Properties predicted by machine learning for possibly hypothetical materials (not calculations).

Within ML-r²SCAN, FePt9In2 (space group P4/mmm) is found to have a resistivity times mean free path of 13.3 ×10⁻¹⁶ Ω m².